Machine-learning estimates, not calculations

Q: What does estimated r2SCAN give for substitutional Ba on the Si sublattice diffusing with a Si vacancy in the 0 charge state in SiC (space group F-43m) (3C)?
A: The migration energy is 5.34 eV.